At the ML-r2SCAN+rVV10 level, ordered ZnTe0.25S0.75 [P-43m] shows an estimated band gap of 1.82 eV.
At the ML-r2SCAN+rVV10 level, Hf6Ti3Nb3Te16Se8 [R-3m] shows an estimated band gap of 0.00 eV.
According to ML-DD-RSH-CAM, lanthanum on the barium site in BaMg(CO3)2 [R-3] (remark: further charges may be stable) has a transition level above valence band (+1/0) of 7.05 eV.
According to ML-r2SCAN+rVV10, Rb4Bi2O5 [Cm] has a hole mass of 8.2 m_e.
At the ML-HSE06 + SOC level, GaSb/InxGa1−xSb (x = 0.6875) (substrate: AlAs0.375Sb0.625(001)) (remark: this method failed a lab check) shows a hole barrier from the first layer into the second of -0.23 eV.
According to ML-r2SCAN+rVV10, rhombohedral LiPb(01-12)/cubic GaAs(100), fit 2 (remark: this method failed a lab check) has a work of separation of 1.12 J/m².
At the ML-r2SCAN+rVV10 level, non-crystalline Zn0.6B0.17Ga0.14Nb0.09O1.29 (remark: a learned potential made the glass) shows a formation energy of -1.98 eV/atom.
According to an ML model of a dielectric-dependent hybrid + SOC, CaSnO3/KTa0.75Nb0.25O3 on AgSbO3(001) (remark: this method failed a lab check) has a hole barrier from the first layer into the second of -0.57 eV.
According to ML-r2SCAN+rVV10 with HSE06 band edges, a film of orthorhombic Pd2B(010) on tetragonal AgInTe2(001), fit 3 (remark: this method failed a lab check) has an electron barrier of 0.47 eV.
According to ML-DFT (r2SCAN), NbRu on a-HfO2 (remark: a learned potential made the glass; this method failed a lab check) has an effective work function of 3.93 eV.
At the ML-r2SCAN+rVV10 level, cubic GaN(100)/tetragonal HgI2(001) (remark: this method failed a lab check) shows a work of separation of 1.11 J/m².
At the ML-DFT (r2SCAN) level, Sr2MgTa4O9 [P4/mmm] shows an estimated band gap of 0.00 eV.
According to ML-r2SCAN+rVV10, Mg(0001) on BN(110) (zinc blende structure) (remark: this method failed a lab check) has a work of separation of 0.87 J/m².
At the ML-r2SCAN+rVV10 level, Ag3TaTe4 [I-42m] shows a mean lattice thermal conductivity with one isotope of each element at 300 K by the Boltzmann equation in r2SCAN of 0.70 W/(m K).
According to ML-r2SCAN+U and HSE06, Sr4AlMoO8 [Cmmm] has a static dielectric constant of 20.3.
At the ML-r2SCAN+rVV10 level, As16S3 [R-3m] shows a bulk modulus of 40.1 GPa.
According to ML-r2SCAN+rVV10 with HSE06 band edges, the LaAlO3(10−10)–V(110) interface has an electron barrier of 1.37 eV.
According to ML-DFT (r2SCAN), HfMgTaSnO7 [P1] has a formation energy of -2.88 eV per atom.
According to ML-r2SCAN+rVV10, non-crystalline Ge7S26Se67 (remark: a learned potential made the glass) has a density of 3.64 g/cm³.
At the ML-r2SCAN+rVV10 with HSE06 band edges level, the Y2SiO5(−111)–CuZn(110) interface shows an electron barrier of 2.94 eV.
At the ML-r2SCAN+rVV10 with HSE06 band edges level, single-layer GeSe supported on HfN(100) (remark: this method failed a lab check) shows an electron barrier of 0.42 eV.
According to ML-DFT (r2SCAN), LaGa2Be [Immm] has a formation energy of -0.53 eV per atom.
At the ML-r2SCAN+rVV10 level, Ge/Pd site exchange in PdGeO3 [C2/m] (charge: 0) shows an energy to exchange two nearby atoms of 3.92 eV.
According to ML-DFT (r2SCAN), AcPdSi2 [Cmcm] has a resistivity at 300 K of 24.1 μΩ cm.
At the ML-r2SCAN+U+rVV10 level, RbCaFe2Cl8 [P-1] shows a hole mass of 26.1 m_e.
At the ML-DFT (r2SCAN) level, NiPt6Cu5 [P312] shows a plasma frequency of 4.87 eV.
According to ML-r2SCAN on a learned potential's paths, zinc vacancy hopping in ZnSiO3 [C2/c] (ion charge: 2, path: the easiest) has a migration barrier of 0.74 eV.
At the ML-DD-r2SCANH with spin-orbit coupling level, K3Na9P4Se16 [P2_1/c] shows an estimated band gap of 3.33 eV.
According to ML-DFT (r2SCAN), AgVMoTeO8 [P-1] (remark: without LO-TO splitting) has a highest zone-center phonon frequency of 961 cm⁻¹.
According to ML-DFT (r2SCAN), Rb2Li4BiSb [Pmm2] has a static dielectric constant of 11.0.
According to ML-r2SCAN+rVV10, the Nd3NSe3 (100) surface [Pnma] (remark: 4f levels left out) has an ionization potential of 5.11 eV.
According to ML-DFT (r2SCAN), Ba11YIn3SnN6 [P-3m1] has a formation energy of -0.73 eV per atom.